Machine-learning estimates for real and hypothetical materials (not first-principles results):

At the ML-HSE06 hybrid DFT level, Al incorporated on the Sn sublattice in α-BaSn(PO4)2 (remark: further charges may be stable) shows a transition level above valence band (0/-1) of 0.81 eV.